Machine-learning estimates, not calculations

{"compound": "cubic Nb3Pt(110) on an orthorhombic InBr(110) substrate", "method": "ML-estimated r2SCAN+rVV10", "remark": "this method failed a lab check: work of separation", "interfacial work of separation [J m⁻²]": 2.15}
{"compound": "Sn(100)/SiO2(101) (α-cristobalite structure) interface", "method": "ML-estimated r2SCAN+rVV10", "remark": "this method failed a lab check: a work of adhesion's change between two substrates", "interfacial work of separation [J m⁻²]": 0.26}